Machine-learning estimates, not calculations

When P-3m1 ZrS2(0001) on Fm-3m BaS(100) is calculated with ML-predicted r2SCAN+rVV10, the work per unit area to separate the interface into two free surfaces is 0.38 J m⁻². When the Ca(001)/B-terminated AlB2(0001) interface is calculated with ML-predicted r2SCAN+rVV10 (remark: this method has passed no lab check, and failed one on pairs that react), the reversible work per unit area to separate the interface into two free surfaces is 2.8 J m⁻².